Estimated by a model fitted to DFT

When a tetragonal NbAs (001)/tetragonal BaO$_{2}$ (001) junction is calculated with ML-r2SCAN+rVV10 (remark: this method failed a lab check: work of separation), the ideal work of separation (W$_{sep}$) is 4.34 J/m2.
We ran ML-r2SCAN+rVV10 on a cubic CdF$_{2}$ (111)/hexagonal Na$_{3}$As (0001) junction and found that its ideal work of separation (W$_{sep}$) is 0.77 J/m2.